Task: estimate the ML-r²SCAN result for cubic Sr4O3F (Pm-3m).
Answer: interband imaginary permittivity ε″ at 5 eV 0.77